A fitted model's guesses for known or invented materials:

compound  method  remark  result
In0.625Ga0.375As0.6875P0.3125/In0.5625Al0.4375As0.125P0.875 heterostructure on a (001) GaP substrate  ML-HSE06+SOC  this method failed a lab check  valence band offset of In0.625Ga0.375As0.6875P0.3125 with respect to In0.5625Al0.4375As0.125P0.875 0.66 eV
Si0.65625Ge0.34375/Si0.875Ge0.125 on Ge(001)  ML-HSE06+SOC  this method failed a lab check  valence band offset of Si0.65625Ge0.34375 with respect to Si0.875Ge0.125 0.10 eV
In0.9375Ga0.0625As/InAs0.5625P0.4375 on InP(001)  ML-HSE06+SOC  this method failed a lab check  valence band offset of In0.9375Ga0.0625As with respect to InAs0.5625P0.4375 0.22 eV
In0.5625Ga0.4375As/InP heterostructure on a (001) GaAs substrate  ML-HSE06+SOC  this method failed a lab check  valence band offset of In0.5625Ga0.4375As with respect to InP 0.50 eV
Cd0.875Mg0.125Se/In0.875Al0.125P heterostructure on a (001) AlAs0.125Sb0.875 substrate  ML-HSE06+SOC  this method failed a lab check  valence band offset of Cd0.875Mg0.125Se with respect to In0.875Al0.125P -0.60 eV
AlAs0.9375Sb0.0625/Al0.5625Ga0.4375As0.75P0.25 heterostructure on a (001) GaAs substrate  ML-HSE06+SOC  this method failed a lab check  valence band offset of AlAs0.9375Sb0.0625 with respect to Al0.5625Ga0.4375As0.75P0.25 0.00 eV
Cd0.125Zn0.875O/Mg0.25Zn0.75O heterostructure on a (0001) GaN substrate  ML-HSE06+SOC  this method failed a lab check  valence band offset of Cd0.125Zn0.875O with respect to Mg0.25Zn0.75O 0.26 eV
Si0.84375Ge0.15625/In0.1875Al0.625Ga0.1875P heterostructure on a (001) Si substrate  ML-HSE06+SOC  this method failed a lab check  valence band offset of Si0.84375Ge0.15625 with respect to In0.1875Al0.625Ga0.1875P 0.53 eV
Hg0.375Cd0.625S0.5625Te0.4375/Hg0.4375Mg0.5625S0.1875Se0.8125 heterostructure on a (001) InP substrate  ML-HSE06+SOC  this method failed a lab check  valence band offset of Hg0.375Cd0.625S0.5625Te0.4375 with respect to Hg0.4375Mg0.5625S0.1875Se0.8125 0.75 eV
InP/In0.3125Al0.6875As0.875P0.125 heterostructure on a (001) In0.375Ga0.625As substrate  ML-HSE06+SOC  this method failed a lab check  valence band offset of InP with respect to In0.3125Al0.6875As0.875P0.125 -0.05 eV
GaAs/InAs heterostructure on a (001) AlAs0.875Sb0.125 substrate  ML-HSE06+SOC  this method failed a lab check  valence band offset of GaAs with respect to InAs -0.23 eV
In0.4375Ga0.5625As0.375Sb0.625/In0.6875Al0.3125As heterostructure on a (110) GaSb substrate  ML-HSE06+SOC  this method failed a lab check  valence band offset of In0.4375Ga0.5625As0.375Sb0.625 with respect to In0.6875Al0.3125As 0.53 eV
In0.8125Ga0.1875As0.375P0.625/InP heterostructure on a (001) In0.875Ga0.125P substrate  ML-HSE06+SOC  this method failed a lab check  valence band offset of In0.8125Ga0.1875As0.375P0.625 with respect to InP 0.21 eV
InP0.5625Sb0.4375/In0.625Ga0.375As heterostructure on a (001) InP substrate  ML-HSE06+SOC  this method failed a lab check  valence band offset of InP0.5625Sb0.4375 with respect to In0.625Ga0.375As 0.43 eV
GaAs0.9375Sb0.0625/InAs0.25P0.75 heterostructure on a (001) GaP substrate  ML-HSE06+SOC  this method failed a lab check  valence band offset of GaAs0.9375Sb0.0625 with respect to InAs0.25P0.75 0.23 eV
ZnTe/Zn0.4375Cd0.5625Se heterostructure on a (110) InP substrate  ML-HSE06+SOC  this method failed a lab check  valence band offset of ZnTe with respect to Zn0.4375Cd0.5625Se 1.03 eV